{"formula": "InPt/amorphous HfO2 interface, with 4.5 O/nm² at the interface", "xc": "ML-r2SCAN meta-GGA", "remark": "a learned potential made the glass; this method failed a lab check", "effective metal work function [eV]": 5.2}
{"formula": "Ru3V/amorphous ZrO2 interface", "xc": "ML-r2SCAN meta-GGA", "remark": "a learned potential made the glass; this method failed a lab check", "effective metal work function [eV]": 4.3}
{"formula": "largely disordered PtSc/amorphous ZrO2 interface, with 2 O/nm² at the interface", "xc": "ML-r2SCAN meta-GGA", "remark": "a learned potential made the glass; this method failed a lab check", "effective metal work function [eV]": 3.6}
{"formula": "Ca3W on amorphous Al2O3 with 2 O/nm² between them", "xc": "ML-r2SCAN meta-GGA", "remark": "a learned potential made the glass; this method failed a lab check", "effective metal work function [eV]": 3.2}
{"formula": "MoTl on amorphous Al2O3", "xc": "ML-r2SCAN meta-GGA", "remark": "a learned potential made the glass; this method failed a lab check", "effective metal work function [eV]": 4.0}
{"formula": "Re3Ti/amorphous ZrO2 interface", "xc": "ML-r2SCAN meta-GGA", "remark": "a learned potential made the glass; this method failed a lab check", "effective metal work function [eV]": 4.0}
{"formula": "crystalline Pd3Ir/amorphous Al2O3 interface", "xc": "ML-r2SCAN meta-GGA", "remark": "a learned potential made the glass; this method failed a lab check", "effective metal work function [eV]": 5.3}
{"formula": "crystalline Y/amorphous ZrO2 interface", "xc": "ML-r2SCAN meta-GGA", "remark": "a learned potential made the glass; this method failed a lab check", "effective metal work function [eV]": 3.5}
{"formula": "Zn3Ba on amorphous SiO2", "xc": "ML-r2SCAN meta-GGA", "remark": "a learned potential made the glass; this method failed a lab check", "effective metal work function [eV]": 3.0}
{"formula": "Ir3Cd/amorphous Al2O3 interface", "xc": "ML-r2SCAN meta-GGA", "remark": "a learned potential made the glass; this method failed a lab check", "effective metal work function [eV]": 4.3}
{"formula": "crystalline NbTaN2/amorphous HfO2 interface", "xc": "ML-r2SCAN meta-GGA", "remark": "a learned potential made the glass; this method failed a lab check", "effective metal work function [eV]": 4.5}
{"formula": "OsRe on amorphous Al2O3", "xc": "ML-r2SCAN meta-GGA", "remark": "a learned potential made the glass; this method failed a lab check", "effective metal work function [eV]": 4.5}
{"formula": "crystalline V3MoC4/amorphous HfO2 interface", "xc": "ML-r2SCAN meta-GGA", "remark": "a learned potential made the glass; this method failed a lab check", "effective metal work function [eV]": 4.4}
{"formula": "Co3Ag/amorphous HfO2 interface", "xc": "ML-r2SCAN meta-GGA", "remark": "a learned potential made the glass; this method failed a lab check", "effective metal work function [eV]": 4.1}
{"formula": "crystalline MoTiC2/amorphous Al2O3 interface, with 2 O/nm² at the interface", "xc": "ML-r2SCAN meta-GGA", "remark": "a learned potential made the glass; this method failed a lab check", "effective metal work function [eV]": 5.0}
{"formula": "Al3Sc/amorphous HfSiO4 interface, with 7 O/nm² at the interface", "xc": "ML-r2SCAN meta-GGA", "remark": "a learned potential made the glass; this method failed a lab check", "effective metal work function [eV]": 3.7}